Estimates, from a fitted model

For each compound: ML-estimated elastic stiffness c_12 [GPa]; ML-estimated volume per atom [Å³]; ML-estimated incompressibility [GPa]
NaLi₂I₃ is 12.8 29.4 18.1
BaKF₃ is 22.8 20.4 40.1
HfCr₂O₈ is 47.5 14.11 60
MoSn6 is 46.2 24.3 66
Mg₀.₄₂Ti₀.₅₈ is 40.9 19.41 72
MoNbAu is 177 16.64 211
CoPt₄ is 197 14.32 255
Rb6Zr2PtBr6Cl12 is 9.2 30.1 12.8
Na₂IrF₆ (space group #164) is 28.2 13.22 35.6
Ga₁.₄₃Pd₂.₅₇ is 127 14.40 160
Ho₂Zr₂O₇ (space group #227) is 103 13.06 170
Au₀.₀₅Cu₀.₉₅ (space group #225) is 123 12.03 146
SnC is 97 15.80 139
Rb₂TeO₂ is 19.1 24.8 27.4
Ag₄Pd is 104 16.48 122
Pt0.9977Ag0.0023 is 252 15.12 288
Na₀.₁₂K₁.₈₈PdF₆ is 17.9 14.88 24.8
KSrF₃ is 21.8 18.83 43.7
Ba2Ir3 is 58 25.6 64
Al₅Sb₃ is 41.2 23.4 57
Mn₂₃Si₆ is 127 11.99 147
Ba4Sb6O7 is 37.8 23.5 45.8
MnGaAg₂ (space group #225) is 85 16.28 89
TiGe is 92 16.14 135
WBr₄.₂Cl₁.₈ is 7.2 29.8 11.3
K₀.₉₇Na₀.₀₃ is 3.22 73.3 3.43
CoB2 is 183 7.46 255
Na₂Cu₃B₂Br₂O₁₂ is 31.2 12.73 40.6
Cd₂Zr is 57 21.0 88
BeCrAu is 92 12.83 145
WO2.9F0.1 is 93 13.67 118
MnAgO2 is 64 12.36 120